# Neural-network predictions for known or invented materials

Calculations on Ag2BAl (No. 160) with ML-r²SCAN yield an ω_p of 6.05 eV.
Calculations on SrAg2SnGe (No. 107) with ML-r²SCAN yield an ω_p of 5.34 eV.
Calculations on Ce3Zn2Se (No. 71) with ML-r2SCAN, from the Fermi surface yield a mean free-carrier plasma frequency ω_pl of 1.95 eV.
Calculations on Ba3SrNi (Pm-3m) with ML-r²SCAN yield an ω_p of 2.39 eV.
With ML-r²SCAN, we obtain for InRuGe (No. 129) an ω_p of 4.52 eV.
With ML-r²SCAN, we obtain for ZnIn2Ru (No. 123) an ω_p of 5.15 eV.
Calculations on FeNi6In (No. 225) with ML-r2SCAN, from the Fermi surface yield a mean free-carrier plasma frequency ω_pl of 4.95 eV.
Calculations on Y3Zr11Sc24Os2 (No. 24) with ML-r²SCAN yield an ω_p of 1.50 eV.